Gd3GaO6(110) [Cmc21] on a ZnO(0001)A [P63mc] substrate by ML-r²SCAN+rVV10 (remark: this method failed a lab check) => work of separation 1.9 J/m²
PdGa(110) [P213] on a ZrO2(100) [Pca21] substrate by ML-r²SCAN+rVV10 (remark: this method failed a lab check) => work of separation 1.0 J/m²